# Output of a DFT surrogate for real and hypothetical materials

With ML-r2SCAN+rVV10, we obtain for orthorhombic AlTaO4(010) on top of hexagonal WC(11-20) a shortest distance across the interface of 2.01 Å.